ML-HSE06 + spin-orbit coupling predicts that the In<sub>0.125</sub>Al<sub>0.0625</sub>Ga<sub>0.8125</sub>Sb/InP heterojunction, coherently strained to (001)-oriented InP (remark: this method failed a lab check) has a barrier height for holes going from In<sub>0.125</sub>Al<sub>0.0625</sub>Ga<sub>0.8125</sub>Sb to InP of 1.3 eV.

ML-r2SCAN+D3 gives amorphous arsenic-antimony-tellurium-selenium (31 at.% As, 12 at.% Sb, 48 at.% Te and 9 at.% Se) (remark: a learned potential made the glass) a per-atom formation energy of 0.1 eV per atom.

ML-r2SCAN+U and HSE06 predicts that Sr<sub>2</sub>Ca<sub>3</sub>Mn<sub>4</sub>H<sub>6</sub>O<sub>14</sub> in No. 26 has a static dielectric constant ε<sub>0</sub> of 13.

ML-HSE06 + spin-orbit coupling gives the In<sub>x</sub>Ga<sub>1−x</sub>As (x = 0.25)/Al<sub>x</sub>Ga<sub>1−x</sub>As (x = 0.4375) heterojunction, coherently strained to (110)-oriented GaAs (remark: this method failed a lab check) a barrier height for holes going from In<sub>0.25</sub>Ga<sub>0.75</sub>As to Al<sub>0.4375</sub>Ga<sub>0.5625</sub>As of 0.4 eV.

ML-r2SCAN+rVV10 predicts that Al<sub>2</sub>SeO<sub>6</sub> in No. 136 has a bulk elastic modulus of 244 GPa.

ML-r²SCAN gives V<sub>Mo</sub>[0] in Zr<sub>4</sub>Mo<sub>2</sub>N<sub>3</sub> (zirconium molybdenum nitride) in No. 166 (in the molybdenum-rich limit) a defect formation enthalpy ΔH<sub>f</sub> of 2.1 eV.

ML-r²SCAN gives the (10-14) intermetallic Nb<sub>2</sub>Co<sub>15</sub>Au<sub>2</sub> surface in No. 166 a specific surface energy of 2.3 J/m².

ML-r²SCAN gives CrRu<sub>10</sub>WAsTe<sub>15</sub> in No. 1 an estimated E<sub>gap</sub> of 0.0 eV.